Learned estimates of DFT results

PMgSn (space group P21/m, No. 11) was studied in ML-hybrid DFT (HSE06), where its estimated VBM–CBM gap equals 0.00 eV.

a Ti(0001) contact to NbBO4(100) was studied in ML-r2SCAN+rVV10 with HSE06 band edges (remark: this method failed a lab check), where its n-SBH equals 0.47 eV.